Surrogate-model predictions

ML-r2SCAN+rVV10 run on P4/mmm MnIr(110) on Pnma MoO3(100) (remark: this method failed a lab check: work of separation) finished: interfacial work of separation = 2.08 J/m²
ML-r2SCAN+rVV10 run on film of hexagonal Tc(0001) on hexagonal Ti2InN(10-10) finished: interfacial work of separation = 2.55 J/m²
ML-r2SCAN+rVV10 run on film of rhombohedral NdAlO3(01-12) on pyroxene-type BiGaO3(001) finished: interfacial work of separation = 2.11 J/m²
ML-r2SCAN+rVV10 run on film of cubic Pd13Te3(100) on cubic YSe(100) finished: interfacial work of separation = 2.41 J/m²
ML-r2SCAN+rVV10 run on Tl(0001)/Ni2Si(100) (remark: this method has passed no lab check, and failed one on pairs that react) finished: interfacial work of separation = 1.73 J/m²
ML-r2SCAN+rVV10 run on film of Chevrel-phase Mo3Te4(10-11) on cubic Lu2Ti2O7(100) (remark: this method failed a lab check: work of separation) finished: interfacial work of separation = 0.92 J/m²
ML-r2SCAN+rVV10 run on film of tetragonal Hf3Ge2(100) on orthorhombic Nb3B4(001) finished: interfacial work of separation = 4.15 J/m²
ML-r2SCAN+rVV10 run on film of tetragonal TiSb2(110) on tetragonal GeO2(110) (remark: this method failed a lab check: work of separation) finished: interfacial work of separation = 1.04 J/m²
ML-r2SCAN+rVV10 run on film of orthorhombic Y4C5(110) on monoclinic ZrO2(111) (remark: this method failed a lab check: work of separation) finished: interfacial work of separation = 1.66 J/m²
ML-r2SCAN+rVV10 run on film of orthorhombic PdGe(101) on cementite-type Cr3C(010) finished: interfacial work of separation = 4.19 J/m²
ML-r2SCAN+rVV10 run on Fm-3m SrO(100) on Pm-3m TlCl(100) finished: interfacial work of separation = 0.41 J/m²
ML-r2SCAN+rVV10 run on P63/mmc Ho(10-11) on Pnma BaBr2(001) (remark: this method failed a lab check: work of separation) finished: interfacial work of separation = 0.75 J/m²